Properties predicted by machine learning for real and hypothetical materials (not calculations).

Within ML-r²SCAN+rVV10 with HSE06 band edges, Fm-3m MgO(100) deposited on R-3m NaTlO$_2$(10-14) is found to have a valence band lineup (MgO measured from NaTlO$_2$) of -0.06 eV.

Sr$_{16}$AsP$_3$Br$_{20}$ [P1, No. 1] was studied in ML-r²SCAN+rVV10, where its predicted electronic band gap equals 2.18 eV.